Nb₃P₄ (Cm), vacancy-mediated P self-diffusion, path: the easiest by ML-r2SCAN+rVV10 on a learned potential's paths => migration barrier 1.41 eV
Sc3Ge (Pm-3n), Sc migration by the vacancy mechanism, path: the easiest by ML-r2SCAN on a learned potential's paths => migration barrier 0.51 eV
HfSc₁₅TaPC₄ (P4/mmm), C hopping between interstitial positions, path: the easiest by ML-r2SCAN on a learned potential's paths => migration barrier 1.31 eV
K₂NaCoCl₆ (I-42d), Na hopping between interstitial positions, ion charge: 1, path: the easiest by ML-r2SCAN+U+rVV10 on a learned potential's paths => migration barrier 0.34 eV
Ni₂ZnAs₂ (P-1), Ni hopping between interstitial positions, ion charge: 3, path: the easiest by ML-HSE06 on a learned potential's paths => migration barrier 0.72 eV
NaLa₃SiS₇ (P6₃), Na hopping between interstitial positions, ion charge: 2, path: the easiest by ML-r2SCAN on a learned potential's paths => migration barrier 0.34 eV
BaAlSi₂BP₄ (P-4m2), Al hopping between interstitial positions, ion charge: 3, path: the easiest by ML-HSE06 on a learned potential's paths => migration barrier 0.84 eV
CaZn7Ga6Ge3O23 (P-1), O migration by the interstitial mechanism, path: the easiest by ML-r2SCAN on a learned potential's paths => migration barrier 1.07 eV
La₂MgCrO₆ (C2/m), vacancy-mediated O self-diffusion, ion charge: -2, path: the easiest by ML-HSE06 on a learned potential's paths => migration barrier 0.37 eV
Ca₅Sn₂P₆ (Pbam), vacancy-mediated Ca self-diffusion, ion charge: 2, path: the easiest by ML-HSE06 on a learned potential's paths => migration barrier 0.60 eV
Sr₃Hf₂O₇ (I4/mmm), vacancy-mediated Sr self-diffusion, ion charge: 2, path: the easiest by ML-HSE06 on a learned potential's paths => migration barrier 1.49 eV
BaCO₃ (I-4m2), vacancy-mediated O self-diffusion, ion charge: -2, path: the easiest by ML-HSE06 on a learned potential's paths => migration barrier 0.50 eV